Estimates, from a fitted model

For each compound: ML-estimated band gap [eV]; ML-estimated Debye temperature [K]
Pr₁.₉₄Nd₀.₀₆CrFeO₆: 1.8, 482
KSmGeSe₃.₉₆O₀.₀₄: 2.2, 179
indium aluminum nitride (In₀.₉₈Al₀.₀₂N): 1.0, 391
Ba3InClO4: 3.8, 263
potassium chromium copper sulfide (K₂CrCuS₄): 1.4, 232
Tb₅AgS₃.₂Se₄.₈: 1.9, 240
thulium chromium gallium oxide (Tm₂CrGaO₆) (#62): 3.4, 496
lead hafnium oxide (Pb₀.₈₄Hf₀.₁₆O₂): 2.0, 326
KTa0.86As0.14O3: 3.7, 444
Ag₁.₆Zn₁.₂₅Ge₀.₄₉Sn₀.₄₉Se₄: 1.4, 200
Sr4Ge3S9F2: 3.0, 275
ZnNa₂GeS₄: 3.2, 272
scandium lead cobalt oxide (Sc₀.₇Pb₀.₃CoO₃): 1.4, 495
Ba6TiSn3Se6O8: 1.8, 243
Tb2CaO4 (Pnma): 5.2, 412
cesium rubidium chromium oxide (Cs₁.₉₂Rb₀.₀₈Cr₃O₁₀): 2.2, 185